To the reader: each result here is what a machine-learned model estimates the named functional would give, not a calculation or measurement. Some random noise has been added.

Using surrogate r2SCAN+rVV10, we find that the relaxed separation energy per unit area for Pt(001) on IrO2(110) (rutile structure) with an amount of Ti equivalent to 1 ML where the two meet (remark: this method has passed no lab check, and failed one on pairs that react) is 6.2 J/m².
For the neutral complex binding energy for interstitial Cu and substitutional vanadium on the Si site on neighbouring sites in SiGe (F-43m), the surrogate HSE06 value is 1.2 eV.
At the surrogate r2SCAN+rVV10 level, the relaxed separation energy per unit area for Ag(001)/Nb2O5(111) (B-type pentoxide structure) with Cl at a coverage of 0.50 ML between film and substrate (remark: this method failed a lab check: a work of adhesion's change between two substrates) is about 0.49 J/m².
We report the surrogate r2SCAN+rVV10 impurity-modified work of separation for the Nb(110)/ζ-Fe2N-type Mo2C(111) junction incorporating C at 0.85 monolayer coverage (remark: this method has passed no lab check, and failed one on pairs that react) as about 3.6 J/m2.
Surrogate HSE06 predicts the complex binding energy (sum of the two neutral formation energies minus that of the neutral pair) for the 1NN complex of the W_Si substitutional defect with a single Sb atom replacing Si in SiGe (F-43m) to be 1.41 eV.
We consider a single Y atom replacing Hf in the first coordination shell of Bi occupying one O site in monoclinic HfO2, for which the surrogate HSE06 neutral-pair binding energy (positive when the pair is more stable than its separate neutral parts) is 1.8 eV.
Applied to the 1NN complex of substitutional B on the Zr site with Li substituting for Zr in zircon, ZrSiO4 (remark: all defects neutral), surrogate HSE06 gives the binding energy as 1.4 eV.
The surrogate HSE06 functional places the pair stabilization energy (energy saved by combining two neutral defects into a neutral complex) for one Al atom in an interstitial position paired with Cr on the Ga sublattice at nearest-neighbour distance in wurtzite GaN at 0.4 eV.
With exchange and correlation described by surrogate HSE06, the binding energy (neutral pair relative to its separate neutral parts, positive if bound) for a single Ru interstitial and interstitial B in adjacent positions in the 3C-SiC lattice is 1.8 eV.
The predicted relaxed work of adhesion for Rh(111) on ThO2(111) (fluorite structure) with 1.3e15 N atoms per square centimetre where the two meet (remark: this method failed a lab check: a work of adhesion's change between two substrates), using surrogate r2SCAN+rVV10, is 0.3 J/m².
The table lists the surrogate HSE06 defect-defect binding energy for the nearest-neighbour configuration of substitutional Bi on the B site and Zr at a site normally held by B in BN (P63/mmc) (remark: all defects neutral) as 2.1 eV.
Checked the surrogate r2SCAN+rVV10 work of separation after relaxation for Sb(0001) in contact with LaPO4(010) (monazite structure) across an interface containing 1.12 ML of S (remark: this method failed a lab check: a work of adhesion's change between two substrates) and got 0.3 J/m².
The value we adopt for the surrogate r2SCAN+rVV10 interfacial work of separation (both surfaces relaxed, impurity retained by the one that binds it more strongly) of TiN(001) in contact with LaPO4(010) (monazite structure) across an interface containing C at a dose of 8.1e14 cm^-2 (remark: this method failed a lab check: a work of adhesion's change between two substrates) is 0.5 J/m².
Modelling the Sn(100)-on-W-ended tungsten carbide-type WC(0001) interface carrying 11.4 atoms of Mg per square nanometre (remark: this method has passed no lab check, and failed one on pairs that react) with surrogate r2SCAN+rVV10, one finds that the relaxed separation energy per unit area is 1.86 J/m2.
For the interstitial trapping energy for silicon containing an extra Cr atom between lattice sites attached to a vacancy decorated with two Te on adjacent substitutional sites (remark: all defects neutral), the surrogate HSE06 value is 1.5 eV.
